According to ML-r²SCAN with HSE06 band edges, a Nb<sub>3</sub>Ir/BeTe(001) Schottky junction (remark: this method failed a lab check) has an electron barrier of 2.06 eV.
According to ML-r²SCAN with HSE06 band edges, an YZn<sub>3</sub>/diamond(111) Schottky junction (remark: this method failed a lab check) has an electron barrier of 4.07 eV.
At the ML-r²SCAN with HSE06 band edges level, Au5Sn on InAlAs2(001) (remark: this method failed a lab check) shows an electron barrier of 0.70 eV.
At the ML-r²SCAN with HSE06 band edges level, a HfW<sub>2</sub>/GaN(10-10) Schottky junction (remark: this method failed a lab check) shows an electron barrier of 0.70 eV.
According to ML-r²SCAN with HSE06 band edges, a VPt<sub>2</sub>/β-Ga<sub>2</sub>O<sub>3</sub>(001) Schottky junction (remark: this method failed a lab check) has an electron barrier of 0.41 eV.
According to ML-r²SCAN with HSE06 band edges, PtPb4 on GaAs(110) (remark: this method failed a lab check) has an electron barrier of 0.77 eV.
At the ML-r²SCAN with HSE06 band edges level, IrSn2 on Ge(001) (remark: this method failed a lab check) shows an electron barrier of 0.69 eV.
At the ML-r²SCAN with HSE06 band edges level, a LaNi<sub>3</sub>/ZnO(000-1) Schottky junction (remark: this method failed a lab check) shows an electron barrier of -0.11 eV.